# Neural-network predictions for real and hypothetical materials (not first-principles results)

We ran ML-r2SCAN+rVV10 on P63/mmc Hf2S(10-10) on P-3m1 SnSe2(0001) (remark: this method failed a lab check) and found that its work of separation is 2.2 J/m². When ZrAl3(101) on a Cu3Al(021) substrate is calculated with ML-r2SCAN+rVV10 (remark: this method failed a lab check), the work of separation is 3.0 J/m². We ran ML-r2SCAN+rVV10 on P4/mmm CoPt(001) on Pnma Nd2S3(100) (remark: this method failed a lab check) and found that its work of separation is 1.8 J/m². We ran ML-r2SCAN+rVV10 on SrHBr(001) on a TmTl(111) substrate (remark: this method failed a lab check) and found that its work of separation is 0.5 J/m². When RuSb2(010) on a SrMg2Bi2(0001) substrate, fit 2 is calculated with ML-r2SCAN+rVV10 (remark: this method failed a lab check), the work of separation is 0.8 J/m². When P-4m2 Si3Ge(112) [diamond structure (110)] on P63/mmc Be(0001) is calculated with ML-r2SCAN+rVV10 (remark: this method failed a lab check), the work of separation is 2.3 J/m². We ran ML-r2SCAN+rVV10 on P4mm BaTiO3(210) on P6/mmm YGa2(10-11) (remark: this method failed a lab check) and found that its work of separation is 1.6 J/m². When Cc BiScO3(010) on Fd-3m C(100) is calculated with ML-r2SCAN+rVV10 (remark: this method failed a lab check), the work of separation is 3.1 J/m². When KMgF3(110) on a LaP(100) substrate is calculated with ML-r2SCAN+rVV10 (remark: this method failed a lab check), the work of separation is 0.6 J/m². We ran ML-r2SCAN+rVV10 on TaO2(100) on a CaSe(100) substrate (remark: this method failed a lab check) and found that its work of separation is 0.7 J/m². We ran ML-r2SCAN+rVV10 on TaP(101) on a CuAlS2(110) substrate (remark: this method failed a lab check) and found that its work of separation is 1.5 J/m². We ran ML-r2SCAN+rVV10 on Ge(100) on a cubic ZnS(100) substrate, fit 2 (remark: this method failed a lab check) and found that its work of separation is 1.3 J/m². We ran ML-r2SCAN+rVV10 on Pa-3 PdAs2(100) on F-43m AlSb(100) (remark: this method failed a lab check) and found that its work of separation is 1.3 J/m². We ran ML-r2SCAN+rVV10 on Imm2 Cu2SnTe3(010) on Pnma NiSi(001) (remark: this method failed a lab check) and found that its work of separation is 1.3 J/m². We ran ML-r2SCAN+rVV10 on P2/c GdTaO4(010) on P-3m1 Er2O2Se(0001) (remark: this method failed a lab check) and found that its work of separation is 1.4 J/m². We ran ML-r2SCAN+rVV10 on I41/amd Sn(110) on R-3c AlF3(10-11), fit 2 (remark: this method failed a lab check) and found that its work of separation is 0.4 J/m². We ran ML-r2SCAN+rVV10 on Sc2C(0001) on a tetragonal GeO2(100) substrate (remark: this method failed a lab check) and found that its work of separation is 4.8 J/m². We ran ML-r2SCAN+rVV10 on C2/c Nb2O5(111) on P-421m BaTe3(100) (remark: this method failed a lab check) and found that its work of separation is 0.5 J/m². When BaBr2(001) on a Sm2O2S(0001) substrate is calculated with ML-r2SCAN+rVV10 (remark: this method failed a lab check), the work of separation is 0.4 J/m². When Sn(100) on a SnS2(0001) substrate is calculated with ML-r2SCAN+rVV10 (remark: this method failed a lab check), the work of separation is 0.4 J/m². We ran ML-r2SCAN+rVV10 on I4/mmm MoSi2(110) on P42/nmc HfO2(001), fit 2 (remark: this method failed a lab check) and found that its work of separation is 1.3 J/m². When ScAs(100) on a TaSi2(10-10) substrate is calculated with ML-r2SCAN+rVV10 (remark: this method failed a lab check), the work of separation is 1.9 J/m². When Pm-3m Pd3Sn(100) on P-3m1 PtSe2(0001) is calculated with ML-r2SCAN+rVV10 (remark: this method failed a lab check), the work of separation is 1.7 J/m². When Pr(0001) on a Cu3Au(100) substrate is calculated with ML-r2SCAN+rVV10 (remark: this method failed a lab check), the work of separation is 3.0 J/m².